Estimates from a network trained on simulations for real and hypothetical materials (not calculations):

[ML-r2SCAN] ordered BeSnAs1.5P0.5 [C2, #5], Be_Sn + Sn_Be antisite pair, charge: 0: close anti-site pair energy = 0.97 eV
[ML-r2SCAN] Ga1 Ge3 Sr1 [P21/m, #11]: orientation-averaged linear expansion coefficient α(300 K) = 13.9 ppm/°C
[ML-r2SCAN] Pd4 W1 [I4/m, #87]: room-temperature resistivity = 27.3 μΩ-cm
[ML-r2SCAN] Co2 Ni12 Pd1 Ti1 Zr2 [C2/m, #12]: bare plasma frequency ω_pl = 2.73 eV